Machine-learning estimates, not calculations

| Crystal | Method | Remark | Work of separation [J/m²] |
|---|---|---|---|
| Ti2O(0001) [P-3m1] on a CuBSe2(101) [I-42d] substrate | estimated r2SCAN+rVV10 | this method failed a lab check: work of separation | 2.96 |
| In(101) on Li2SiO3(100) (lithium metasilicate structure) | estimated r2SCAN+rVV10 | this method failed a lab check: a work of adhesion's change between two substrates | 0.3 |